| Crystal | Symmetry | Theory | Result |
|---|---|---|---|
| GaReV6 | F4_132, No. 210 | ML-r²SCAN | plasma frequency 2.5 eV |
| Pt5Rh7 | Pmmm, No. 47 | ML-r²SCAN | plasma frequency 7.2 eV |
| PdRu4Sc5 | P4/mmm, No. 123 | ML-r²SCAN | plasma frequency 5.7 eV |
| InPt4Gd | F-43m, No. 216 | ML-r²SCAN | plasma frequency 3.6 eV |
| Au9Ag2Mg | P4/mmm, No. 123 | ML-r²SCAN | plasma frequency 7.5 eV |
| MgScCa | P4/nmm, No. 129 | ML-r²SCAN | plasma frequency 2.6 eV |
| Pd9Zr2Sb | P4/mmm, No. 123 | ML-r²SCAN | plasma frequency 2.5 eV |
| Al4TaZr | F-43m, No. 216 | ML-r²SCAN | plasma frequency 3.6 eV |
| Mo10Fe3In2Al2Mn3 | P4/mmm, No. 123 | ML-r2SCAN, from the Fermi surface | mean plasma frequency 2.6 eV |
| NbFe2Si | Fm-3m, No. 225 | ML-r²SCAN | plasma frequency 3.9 eV |
| ZnPd2Sc | I4/mmm, No. 139 | ML-r²SCAN | plasma frequency 5.2 eV |
| Al3Cu7Ta2 | P2/m, No. 10 | ML-r²SCAN | plasma frequency 4.0 eV |
| V2Fe2CoHf | P-3m1, No. 164 | ML-r2SCAN, from the Fermi surface | mean plasma frequency 3.0 eV |
| Au3TiAg4 | P4/mmm, No. 123 | ML-r²SCAN | plasma frequency 4.4 eV |
| TeHoSe | P4/nmm, No. 129 | ML-r²SCAN | plasma frequency 5.6 eV |
| Au2Pt2Pd6InY | P-3m1, No. 164 | ML-r²SCAN | plasma frequency 4.1 eV |
| ZrV2YN4 | P2/m, No. 10 | ML-r²SCAN | plasma frequency 2.7 eV |
| Ir9Cu8Ga12Al6 | P3, No. 143 | ML-r²SCAN | plasma frequency 3.3 eV |
| SnCu2Y | P6_3/mmc, No. 194 | ML-r²SCAN | plasma frequency 4.3 eV |
| Ni3SbPd6Au6 | P-3m1, No. 164 | ML-r²SCAN | plasma frequency 4.3 eV |
| Ni3Co13 | Amm2, No. 38 | ML-r²SCAN | plasma frequency 6.4 eV |
| GaPd12La3 | P4/mmm, No. 123 | ML-r²SCAN | plasma frequency 3.2 eV |
| Hf9Ti3AlCu8Sn3 | R3m | ML-r²SCAN | plasma frequency 1.8 eV |
| WCo2Zn4TiBa2 | R-3m, No. 166 | ML-r²SCAN | plasma frequency 2.3 eV |